{"formula": "Zn₆Ir", "sg": "#63", "xc": "ML-r2SCAN", "absorptive part of the interband relative permittivity at 1.25 eV": 27.1}
{"formula": "ScCoPdSn", "sg": "#6", "xc": "ML-r2SCAN", "absorptive part of the interband relative permittivity at 1.25 eV": 24.3}
{"formula": "YPd2Sb2O4Se2", "sg": "I4/mmm", "xc": "ML-r2SCAN+rVV10", "absorptive part of the interband relative permittivity at 1.25 eV": 5.50}
{"formula": "Pd₃Al", "sg": "#221", "xc": "ML-r2SCAN", "absorptive part of the interband relative permittivity at 1.25 eV": 21.8}
{"formula": "Pd₅AgTe", "sg": "#123", "xc": "ML-r2SCAN", "absorptive part of the interband relative permittivity at 1.25 eV": 33.4}
{"formula": "TbRuSi", "sg": "#62", "xc": "ML-r2SCAN", "absorptive part of the interband relative permittivity at 1.25 eV": 22.5}
{"formula": "SrLa₂ScSi₆Pt₂", "sg": "#2", "xc": "ML-r2SCAN", "absorptive part of the interband relative permittivity at 1.25 eV": 20.1}
{"formula": "LaRhIn", "sg": "#97", "xc": "ML-r2SCAN", "absorptive part of the interband relative permittivity at 1.25 eV": 22.8}
{"formula": "YScBiSi", "sg": "#216", "xc": "ML-r2SCAN", "absorptive part of the interband relative permittivity at 1.25 eV": 18.6}
{"formula": "LaMg₉Pt₂", "sg": "#141", "xc": "ML-r2SCAN", "absorptive part of the interband relative permittivity at 1.25 eV": 33.3}
{"formula": "Y₈P₃Te₃Se", "sg": "#166", "xc": "ML-r2SCAN+rVV10", "absorptive part of the interband relative permittivity at 1.25 eV": 10.3}
{"formula": "Y₂PdAuGa₄", "sg": "#38", "xc": "ML-r2SCAN", "absorptive part of the interband relative permittivity at 1.25 eV": 29.8}
{"formula": "Y₄MnCo₁₂B₅", "sg": "#2", "xc": "ML-r2SCAN", "absorptive part of the interband relative permittivity at 1.25 eV": 33.5}
{"formula": "Y2IAl2", "sg": "P4bm", "xc": "ML-r2SCAN", "absorptive part of the interband relative permittivity at 1.25 eV": 20.2}
{"formula": "MoNi₄Rh", "sg": "#188", "xc": "ML-r2SCAN", "absorptive part of the interband relative permittivity at 1.25 eV": 58.4}
{"formula": "SmPd₃B", "sg": "#99", "xc": "ML-r2SCAN", "absorptive part of the interband relative permittivity at 1.25 eV": 34.0}
{"formula": "YRuGeO", "sg": "#129", "xc": "ML-r2SCAN", "absorptive part of the interband relative permittivity at 1.25 eV": 5.56}
{"formula": "CaIr₄As₁₂", "sg": "#204", "xc": "ML-r2SCAN", "absorptive part of the interband relative permittivity at 1.25 eV": 4.48}
{"formula": "Ag2Au3Zn8", "sg": "C2/m", "xc": "ML-r2SCAN", "absorptive part of the interband relative permittivity at 1.25 eV": 34.2}
{"formula": "Cu₁₀SnPt₃Rh₂", "sg": "#141", "xc": "ML-r2SCAN", "absorptive part of the interband relative permittivity at 1.25 eV": 34.9}
{"formula": "F₂Pt₃Pd₃", "sg": "#12", "xc": "ML-r2SCAN", "absorptive part of the interband relative permittivity at 1.25 eV": 31.1}
{"formula": "La₂Pd₄SiGe₃", "sg": "#31", "xc": "ML-r2SCAN", "absorptive part of the interband relative permittivity at 1.25 eV": 19.4}
{"formula": "La₃Cu₂Ge₄", "sg": "#12", "xc": "ML-r2SCAN", "absorptive part of the interband relative permittivity at 1.25 eV": 20.9}
{"formula": "NaZrSb₂", "sg": "#166", "xc": "ML-r2SCAN", "absorptive part of the interband relative permittivity at 1.25 eV": 16.1}
{"formula": "Co₂Ag₃Au₄", "sg": "#107", "xc": "ML-r2SCAN", "absorptive part of the interband relative permittivity at 1.25 eV": 29.7}
{"formula": "SrMg₂In₃Sn₂", "sg": "#194", "xc": "ML-r2SCAN", "absorptive part of the interband relative permittivity at 1.25 eV": 46.2}
{"formula": "Gd₅Ru₄Pd", "sg": "#123", "xc": "ML-r2SCAN", "absorptive part of the interband relative permittivity at 1.25 eV": 20.5}
{"formula": "LaYZn₂SiGe", "sg": "#59", "xc": "ML-r2SCAN", "absorptive part of the interband relative permittivity at 1.25 eV": 17.9}
{"formula": "Mg₃InGa₂", "sg": "#59", "xc": "ML-r2SCAN", "absorptive part of the interband relative permittivity at 1.25 eV": 37.1}
{"formula": "RuRhAl3", "sg": "Pnma", "xc": "ML-r2SCAN", "absorptive part of the interband relative permittivity at 1.25 eV": 17.8}
{"formula": "Zr₆Hf₅O", "sg": "#12", "xc": "ML-r2SCAN", "absorptive part of the interband relative permittivity at 1.25 eV": 31.6}
{"formula": "Y2NiAuBi", "sg": "I4/mmm", "xc": "ML-r2SCAN", "absorptive part of the interband relative permittivity at 1.25 eV": 25.1}